# Machine-learning estimates for materials that may not exist (not simulated directly)

With ML-DFT-r2SCAN, we obtain for CdTi(BO3)2 (R-3) a cohesion energy of 6.1 eV per atom. Calculations on cubic Mg3MnS4 (P-43m) with ML-r2SCAN+rVV10 and r2SCAN yield a dimensionless Fröhlich hole–phonon coupling constant of 2.4. With ML-DFT-r2SCAN, we obtain for Ba3MnPd2F9 (P-3m1) a mean-field ordering temperature of 343 K. Calculations on rhombohedral Ba2C (R-3m) with ML-r2SCAN+rVV10 yield a cohesion energy of 4.0 eV per atom. With ML-DFT-r2SCAN, we obtain for hexagonal Y3MgBiS7 (P6_3) a Froehlich coupling parameter of the electron polaron of 1.9. With ML-r2SCAN+rVV10, we obtain for Pa-3 PtP2(100) on Pnma LaAsTe(001) a shortest nearest-neighbor distance across the interface of 2.6 Å. Calculations on orthorhombic SrNbAgSn2 (Imm2) with ML-DFT-r2SCAN yield an interband contribution to ε2 at 1.25 eV of 18. Calculations on LaPt2Sr3 (C2/m) with ML-DFT-r2SCAN yield a minimum plasma energy ħω_p of 1.9 eV.